Estimates, from a fitted model

Columns: ML-estimated lattice parameter c [Å]; ML-estimated heat of formation [eV/atom]; ML-estimated thermal conductivity [W/(m K)]; ML-estimated volume per atom [Å³]; ML-estimated highest phonon frequency [cm⁻¹]
PrB2Ru2 (I4/mmm) 10.49 -0.51 19.2 14.57 698
In2NbHf (R-3m) 9.20 -0.28 25.1 20.3 212
ZnB2Pt2 (I4/mmm) 9.64 -0.28 22.6 11.47 728
GdKSe2 (R-3m) 23.39 -1.98 2.33 29.4 183
TlNb (I4_1md) 6.47 0.15 15.1 20.3 196
CaAu0.22Cu0.78Ga (P6_3/mmc) 7.30 -0.44 30.9 20.1 222
Ca2Cl2MgO2 (I4/mmm) 17.14 -3.04 3.37 16.36 560
Cu2Yb3 (P4/mbm) 6.65 -0.21 12.0 26.1 166
Ba2Fe(B3O6)2 (R-3) 19.29 -2.75 2.97 11.58 1526
B1.2Rh4Si2.8Y (I4_1/acd) 7.62 -0.91 16.6 13.97 614
Cr4FeKO8 (I-4m2) 11.85 -2.23 4.95 11.34 733
Bi2NdNa3 (P-3m1) 7.91 -0.67 1.43 29.2 177
Mn2.95Fe0.05O4 (I41/amd) 9.80 -2.04 4.76 10.96 649
MnNaBr3 (P6_3/mmc) 9.81 -1.47 0.84 28.1 222
TaAgS2 (P6_3/mmc) 11.47 -0.90 8.4 18.23 398
Ba1.24Mg0.76ZnWO6 (I4/m) 7.12 -2.67 2.40 12.39 844
Sr4RbSb3O (I4/mcm) 15.41 -1.46 1.00 32.4 330
CoSrAsO (P4/nmm) 9.12 -1.60 6.1 17.56 500
YTbGe (I4/mmm) 12.46 -0.84 5.3 25.6 203
Bi2Zn2Yb (P-3m1) 7.19 -0.41 1.92 27.3 165
Pr0.75Eu0.25Co2Si2 (I4/mmm) 11.39 -0.68 21.5 15.82 409
CsH7Ni2Ru (P63/mmc) 7.91 -0.14 3.59 11.32 1768
Sn3PtO8 (R-3m) 9.36 -1.61 21.6 11.57 755
GaK6Cs3Sb4 (P6_3/mmc) 14.29 -0.56 0.55 41.0 208